Estimated by a model fitted to DFT

When Pt (100) on BaTe2 (112) is calculated with surrogate r2SCAN+rVV10 (remark: this method failed a lab check: work of separation), the work of separation per unit area is 2.2 J/m^2.
When P6322 Ni3N(0001) on F-43m AlP(111)A is calculated with surrogate r2SCAN+rVV10 (remark: this method failed a lab check: work of separation), the work of separation per unit area is 2.96 J/m^2.